Estimates, from a fitted model

For each compound: ML-estimated hardness [GPa]; ML-estimated average atomic volume [Å^3]; ML-estimated volume modulus [GPa]
ZrTi2Ga4, 5.3, 16.7, 110
Ta0.57Zr0.43N, 20, 11.0, 300
FeSbSe, 6.2, 18.1, 100
Zr0.91Y0.09O1.926, 13, 11.6, 180
GaNb4C3, 3.8, 12.7, 220
Co0.87Pt1.13, 2.6, 13.5, 230
Yb2Zr2O7 [No. 227], 14, 12.6, 180
TiLu2, 1.3, 25, 59
Ti2Pt, 6.4, 15.9, 190
AsIr [No. 221], 7.1, 15.7, 200
Ge0.4O0.6Bi4Te7, 0.9, 32, 37
LuNi, 3.2, 18.7, 90
Hf3Al1.51Si0.49, 9, 19.1, 130
Ta0.98Nb0.02N0.927, 29, 10.8, 340
PbTe3Br4, 0.69, 34, 19
MoTiZr, 3.7, 18.5, 140